Machine-learning estimates, not calculations

## WS₂(0001)/SiC(111)B (F4̄3m)
ML-estimated r2SCAN+rVV10 results
work per unit area to separate the interface into two free surfaces: 0.56 J/m2

## TaC(100)/K₂SnCl₆(100)
ML-estimated r2SCAN+rVV10 results
remark: this method failed a lab check: work of separation
work per unit area to separate the interface into two free surfaces: 0.39 J/m2

## I4/mmm Mn2Au(001) on Pm-3m BaSnO3(100)
ML-estimated r2SCAN+rVV10 results
remark: this method failed a lab check: work of separation
work per unit area to separate the interface into two free surfaces: 2.42 J/m2

## FePd(101)/CaGe₂O₅(100)
ML-estimated r2SCAN+rVV10 results
remark: this method failed a lab check: work of separation
work per unit area to separate the interface into two free surfaces: 1.01 J/m2

## Pnma IrSi(010) on P63mc MoN(10-11)
ML-estimated r2SCAN+rVV10 results
work per unit area to separate the interface into two free surfaces: 3.19 J/m2

## P63/mcm Mn5Ge3(10-10) on Ia-3 Lu2O3(110)
ML-estimated r2SCAN+rVV10 results
remark: this method failed a lab check: work of separation
work per unit area to separate the interface into two free surfaces: 1.32 J/m2

## TaSi₂(101̄1)/CdTe(111)B
ML-estimated r2SCAN+rVV10 results
remark: this method failed a lab check: work of separation
work per unit area to separate the interface into two free surfaces: 1.13 J/m2

## ScS(100)/Mg(0001)
ML-estimated r2SCAN+rVV10 results
work per unit area to separate the interface into two free surfaces: 0.85 J/m2